In place of calculations or measurements, all entries below give a machine-learned model's estimate of what the named method would yield. Some random noise has been added.

We report the ML-predicted r2SCAN+rVV10 work of separation (relaxed separated slabs minus the joined interface, per unit area, with the impurity on its preferred side) for the TiN(001)/CrB-structured VB(101) boundary decorated with 7.4 atoms/nm² of H (remark: this method has passed no lab check, and failed one on pairs that react) as 1.8 J/m^2.
Checked the ML-predicted r2SCAN+rVV10 interfacial work of separation for Al₃Sc(111) deposited over 0.38 ML of O on B-terminated aluminium diboride-structured HfB₂(0001) (remark: this method has passed no lab check, and failed one on pairs that react) and got 2.0 J/m^2.
The ML-predicted DFT-r2SCAN result for the relaxed work of separation (cost per unit area of detaching the film, with the impurity on the more favourable face) of the Rh(001)-on-In₂O₃(110) (bixbyite type) interface carrying 9.6e14 atoms/cm² of N (remark: not checked against measurements) is 0.3 J/m^2.
Here the film-substrate work of separation (including relaxation, with the impurity remaining on the surface where it is more stable) for Al₃Sc(111) on Ti-terminated aluminium diboride-structured TiB₂(0001) with Si at 3.9 atoms per nm² between them (remark: this method has passed no lab check, and failed one on pairs that react) is given by ML-predicted r2SCAN+rVV10 as 3.2 J/m^2.
Estimated relaxed separation work (lower of the values for leaving the impurity on the film or on the substrate) for Co(0001) deposited over Cr at an areal density of 8.0 nm^-2 on pseudobrookite-structured Ta₃N₅(011) (remark: not checked against measurements) (ML-predicted DFT-r2SCAN): 2.8 J/m^2.
For Ti(0001) in contact with fluorite-structured CaF₂(111) across an interface containing N at a coverage of 0.42 ML (remark: not checked against measurements), we find the ML-predicted DFT-r2SCAN relaxed separation energy per unit area to be 1.37 J/m^2.
Entry for an interface holding F at 12.1 atoms per nm² between Ni(001) and SiC(110) (zinc blende type) (remark: not checked against measurements): ML-predicted DFT-r2SCAN relaxed separation energy per unit area = 0.01 J/m^2.
The relaxed adhesion energy (work per area to split the interface, minimized over which surface keeps the impurity) obtained with ML-predicted r2SCAN+rVV10 for TaN(001) (rock salt type) coated with Ni(001), with 1.2e15 S atoms per square centimetre at the boundary (remark: this method has passed no lab check, and failed one on pairs that react) is about 1.6 J/m^2.
For the impurity-modified work of separation for rock salt-structured MgO(001) covered first with 3.8 O atoms per square nanometre and then with Bi(0001) (remark: this method failed a lab check: a work of adhesion's change between two substrates), the ML-predicted r2SCAN+rVV10 value is 0.5 J/m^2.
Entry for the Rh(001)/SiO₂(0001) (quartz type) boundary decorated with S at an areal density of 12.6 nm^-2 (remark: this method failed a lab check: a work of adhesion's change between two substrates): ML-predicted r2SCAN+rVV10 work of adhesion (energy per area to part the interface into relaxed surfaces, leaving the impurity where the energy is lower) = 0.4 J/m^2.
ML-predicted DFT-r2SCAN relaxed separation work for Ir(111) on Al-terminated 312 MAX-structured Ti₃AlC₂(0001) with 5.3 atoms/nm² of O between them (remark: not checked against measurements): about 3.9 J/m^2.
For the interfacial work of separation (both surfaces relaxed, impurity retained by the one that binds it more strongly) for Sn(100) on tugarinovite-structured MoO₂(010) with 14.0 atoms of B per square nanometre between them (remark: not checked against measurements), the ML-predicted DFT-r2SCAN value is about 0.8 J/m^2.
Entry for a layer of In(101) on a substrate of rock salt-structured LiF(001) with 0.17 ML of Cl sandwiched between them (remark: this method failed a lab check: a work of adhesion's change between two substrates): ML-predicted r2SCAN+rVV10 relaxed work of separation = 0.2 J/m^2.
We consider a film of Sc(0001) on spinel-structured MgAl₂O₄(001) with O at a coverage of 1 ML at the interface (remark: not checked against measurements), for which the ML-predicted DFT-r2SCAN relaxed separation work (lower of the values for leaving the impurity on the film or on the substrate) is about 0.91 J/m^2.
